Estimated by a model fitted to DFT

## MoB (001) [I4<sub>1</sub>/amd] on top of LaOBr (001) [P4/nmm]
estimated r²SCAN+rVV10 results
remark: this method failed a lab check: work of separation
work of separation: 0.35 J/m²

## VH<sub>2</sub> (111) [Fm-3m] on top of MgBe<sub>2</sub>N<sub>2</sub> (0001) [P-3m1]
estimated r²SCAN+rVV10 results
remark: this method failed a lab check: work of separation
work of separation: 2.15 J/m²

## P42/mnm TaO2(110) on Fm-3m Al(111)
estimated r²SCAN+rVV10 results
work of separation: 1.66 J/m²

## LaPt<sub>2</sub> (111) [Fd-3m] on top of Ti<sub>2</sub>GaN (0001) [P6<sub>3</sub>/mmc]
estimated r²SCAN+rVV10 results
work of separation: 3.43 J/m²